ML-r2SCAN gives amorphous Si49Mg26Al25 oxide (remark: a learned potential made the glass) an estimated E$_{g}$ (with band tails) of 4.3 eV.
ML-HSE06 gives an interstitial hydrogen atom in rhombohedral Cu$_{3}$PbO$_{2}$ in R$\bar{3}$m, no. 166 (remark: further charges may be stable) an E(+1/0) - E$_{VBM}$ of 1.3 eV.
ML-r2SCAN+rVV10 gives P6$_{3}$mc PbI$_{2}$ (0001) [4H polytype] on top of Pnma GeS (001) (remark: this method failed a lab check) a separation work of 0.2 J m⁻².
ML-r2SCAN+rVV10 predicts that the TiB (210)/V (110) interface (remark: this method failed a lab check) has an ideal work of separation (W$_{sep}$) of 4.9 J m⁻².
ML-r2SCAN+rVV10 with HSE06 band edges gives the LaPO$_{4}$ (001)/Pt (001) interface a φ$_{Bn}$ of 4.2 eV.
ML-HSE06 + spin-orbit coupling gives an In$_{0.5}$Ga$_{0.5}$As$_{0.625}$Sb$_{0.375}$/In$_{0.5}$Al$_{0.0625}$Ga$_{0.4375}$Sb heterostructure, strained to GaSb (110) (remark: this method failed a lab check) a barrier height for electrons going from the first layer to the second layer of 0.7 eV.
ML-r2SCAN gives FeCoGe2 (10-2) in P2_1, #4 a vacuum work function of 4.7 eV.
ML-r2SCAN gives hexagonal Hf$_{4}$LiB$_{6}$ in P$\bar{6}$m2, no. 187 a modulus of rigidity (G) of 119 GPa.
ML-r2SCAN gives orthorhombic GaMgNa$_{2}$F$_{7}$ in Imma, no. 74 an E$_{f}$ of -3.3 eV/atom.
ML-r2SCAN gives Ir$_{3}$Lu/a-ZrO$_{2}$ (remark: a learned potential made the glass; this method failed a lab check) an effective work function of 4.1 eV.
ML-r2SCAN with HSE06 band edges predicts that Ga on Sn's site in Cu2CdSnSe2S2 in Fmm2 (in the growth that favours it most) (remark: further charges may be stable) has a formation energy ΔE$_{f}$ with the Fermi level at the center of the bandgap of 0.5 eV.
ML-r2SCAN predicts that a neutral oxygen monovacancy in rhombohedral HfY$_{4}$Ge$_{3}$O$_{14}$ in R$\bar{3}$m, no. 166 (O-rich) has a formation enthalpy of 5.4 eV.
ML-r2SCAN and PBEsol+U gives AgCrSe2 in R3m a static dielectric constant of 23.
ML-r2SCAN predicts that In4Se3S3 in I41md (at 300 K) has a lattice thermal conductivity κ$_{pure}$ of isotopically pure material of 1.2 W/(m·K).
ML-r2SCAN gives orthorhombic Au$_{2}$Rh$_{2}$CrZn$_{3}$ in Pmmm, no. 47 a bulk modulus B of 157 GPa.
ML-r2SCAN+rVV10 with HSE06 band edges predicts that Mn vacancy in MnTiS3 in R-3 (in the growth that favours it most) (remark: further charges may be stable) has a formation energy ΔE$_{f}$ with the Fermi level at the center of the bandgap of 0.6 eV.